Estimated by a model fitted to DFT

A complex of hafnium at a lanthanum site and tantalum substituting for aluminum in rhombohedral perovskite LaAlO3 was studied in ML-estimated HSE06 (remark: shallow levels aren't counted), where its transition level for 0/-1 relative to the VBM equals 5.17 eV.

Within ML-predicted HSE06, one As atom in place of a host Si atom and I at a site normally held by Si side by side in 4H-SiC (remark: shallow levels aren't counted) is found to have a 0/-1 level relative to the VBM of 2.8 eV.

Within ML-estimated HSE06, the Ag-on-Si substitution directly beside a single N atom replacing Si in diamond cubic Si (remark: shallow levels aren't counted) is found to have an energy of the +1/0 transition above the valence band top of 0.19 eV.

Within ML-predicted HSE06, the Cd_Ge-Mg_Ge complex in quartz-type GeO2 (remark: shallow levels aren't counted) is found to have a -2/-3 charge-state transition energy above the VBM of 4.21 eV.

Within surrogate HSE06, a complex of gallium substituting for oxygen and a beryllium vacancy in wurtzite BeO (remark: shallow levels aren't counted) is found to have a transition level above valence band (+1/0) of 3.24 eV.

Carbon on the tungsten site next to zinc substituting for tungsten in 2H-WSe2 (P63/mmc) was studied in estimated HSE06 (remark: shallow levels aren't counted), where its ε(-1/-2) − E_V equals 0.64 eV.

An interstitial O atom as a nearest neighbour of the B_Hf substitutional defect in polar orthorhombic HfO2 was studied in surrogate HSE06 (remark: shallow levels aren't counted), where its transition level above valence band (+2/+1) equals 0.79 eV.

Within ML-predicted HSE06, the Be_Sc-Na_i complex in bixbyite Sc2O3 (remark: shallow levels aren't counted) is found to have a ε(+1/0) above the valence band maximum of 0.85 eV.